Estimated by a model fitted to DFT

cubic Mo3Ga(100)/rhombohedral BaGeF6(01-12) / ML-predicted r2SCAN+rVV10 (remark: this method failed a lab check: work of separation) / work of separation: 0.99 J/m²
cubic GaSb(110)/tetragonal AlInAs2(100) [zincblende (110)] / ML-predicted r2SCAN+rVV10 / work of separation: 1.58 J/m²
cubic YMg(111)/cubic TmMg(110) / ML-predicted r2SCAN+rVV10 / work of separation: 1.89 J/m²
cubic PbSe(100)/cubic RbCaF3(110) / ML-predicted r2SCAN+rVV10 / work of separation: 0.46 J/m²